Surrogate-model predictions

film of Co2AlSi2(0001) (P-3m1) on RuSb2(010) (Pnnm)
functional: surrogate r²SCAN+rVV10
remark: this method failed a lab check: work of separation
separation work: 1.74 J/m^2

P21/m ZrSe3(001) on P63/mmc GaSe(0001)
functional: surrogate r²SCAN+rVV10
separation work: 0.25 J/m^2

film of CdP2(110) (Pna2_1) on CaSnF6(01-12) (R-3)
functional: surrogate r²SCAN+rVV10
separation work: 0.54 J/m^2

film of NdMg2(111) (Fd-3m) on Ti2AlN(0001) (P6_3/mmc)
functional: surrogate r²SCAN+rVV10
separation work: 2.91 J/m^2

film of Cu(111) (Fm-3m) on YGe(010) (Cmcm)
functional: surrogate r²SCAN+rVV10
separation work: 2.64 J/m^2

film of Ni(100) (Fm-3m) on Fe4N(100) (Pm-3m)
functional: surrogate r²SCAN+rVV10
separation work: 5 J/m^2

film of V2C(110) (Pbcn) on W(110) (Pm-3n)
functional: surrogate r²SCAN+rVV10
separation work: 6.91 J/m^2

Fm-3m Rb2S(110) on Fm-3m BaF2(110)
functional: surrogate r²SCAN+rVV10
separation work: 0.43 J/m^2

film of Sr2TiO4(001) (I4/mmm) on GdScO3(001) (Pnma)
functional: surrogate r²SCAN+rVV10
separation work: 1.09 J/m^2

film of Zr3Ge(100) (P4_2/n) on MnPd(001) (P4/mmm)
functional: surrogate r²SCAN+rVV10
separation work: 3.38 J/m^2

CuPd(110)–anti-CdI2-structured Ta2C(01−11) interface
functional: surrogate r²SCAN+rVV10
remark: this method has passed no lab check, and failed one on pairs that react
ideal work of separation (W_sep): 3.77 J/m^2

film of PdCoO2(01-12) (R-3m) on Pd(110) (Fm-3m)
functional: surrogate r²SCAN+rVV10
separation work: 2.24 J/m^2

R3m NiS(11-20) on Pm-3m AuZn(111)
functional: surrogate r²SCAN+rVV10
separation work: 1.44 J/m^2

film of In(001) (I4/mmm) on ScB2(10-11) (P6/mmm)
functional: surrogate r²SCAN+rVV10
separation work: 1.71 J/m^2

I4/mmm In(001) on P42/mnm NiF2(100)
functional: surrogate r²SCAN+rVV10
remark: this method failed a lab check: work of separation
separation work: 0.43 J/m^2

Pm-3m FeNi3(100) on R-3m LiPb(10-11)
functional: surrogate r²SCAN+rVV10
separation work: 2.62 J/m^2

film of RbO(011) (Immm) on KDyS2(10-11) (R-3m)
functional: surrogate r²SCAN+rVV10
separation work: 0.47 J/m^2

Fm-3m Co2MnSn(100) on R-3c TeO3(10-11)
functional: surrogate r²SCAN+rVV10
remark: this method failed a lab check: work of separation
separation work: 4.45 J/m^2

film of BaGeF6(10-10) (R-3m) on SiO2(110) (I-42d)
functional: surrogate r²SCAN+rVV10
separation work: 1.13 J/m^2

film of Ag2BaGeS4(110) (I-42m) on Li2PdO2(001) (Immm)
functional: surrogate r²SCAN+rVV10
separation work: 0.54 J/m^2

film of Ba3SnO(100) (Pm-3m) on NbRh3(100) (Pm-3m)
functional: surrogate r²SCAN+rVV10
separation work: 2.55 J/m^2

film of AuSn(10-10) (P6_3/mmc) on Ca2AsI(0001) (R-3m)
functional: surrogate r²SCAN+rVV10
remark: this method failed a lab check: work of separation
separation work: 0.23 J/m^2

film of Ag(100) (Fm-3m) on ZnRh2O4(110) (Fd-3m)
functional: surrogate r²SCAN+rVV10
remark: this method failed a lab check: work of separation
separation work: 1.94 J/m^2

film of Cu3NbSe4(110) (P-43m) on CdTe(110) (F-43m)
functional: surrogate r²SCAN+rVV10
separation work: 0.5 J/m^2

film of ZrGe2(010) (Cmcm) on CuSbS2(100) (Pnma)
functional: surrogate r²SCAN+rVV10
remark: this method failed a lab check: work of separation
separation work: 1.86 J/m^2

film of SrSn(111) (Cmcm) on NbN(100) (Fm-3m)
functional: surrogate r²SCAN+rVV10
separation work: 1.11 J/m^2

film of Ca3Ti2O7(100) (Cmc2_1) on CaSb2O6(10-12) (P-31m)
functional: surrogate r²SCAN+rVV10
separation work: 1.35 J/m^2

Pm-3m YPt3(110) on Fd-3m CoCr2O4(100)
functional: surrogate r²SCAN+rVV10
remark: this method failed a lab check: work of separation
separation work: 3.11 J/m^2

R-3m Bi(01-12) on Pbcn AlTaO4(010)
functional: surrogate r²SCAN+rVV10
remark: this method failed a lab check: work of separation
separation work: 0.45 J/m^2

film of V3Ge(100) (Pm-3n) on YB2(10-11) (P6/mmm)
functional: surrogate r²SCAN+rVV10
separation work: 3.82 J/m^2

film of Cu(111) (Fm-3m) on Hf2Ge(211) (I4/mcm)
functional: surrogate r²SCAN+rVV10
separation work: 3.3 J/m^2

film of NbP(103) (I4_1md) on Nd2O3(0001) (P-3m1)
functional: surrogate r²SCAN+rVV10
remark: this method failed a lab check: work of separation
separation work: 1.27 J/m^2